ML-DFT-HSE06 gives a S-on-Mn antisite defect in orthorhombic MnBeS₂ (Pna2₁) (remark: further charges may be stable) a transition level above valence band (0/-1) of 1.8 eV.

ML-DD-RSH-CAM predicts that a Mg-on-Te antisite defect in orthorhombic MgHg₂Te₃ (Cmc2₁) (remark: further charges may be stable) has a transition level above valence band (0/-1) of 1.3 eV.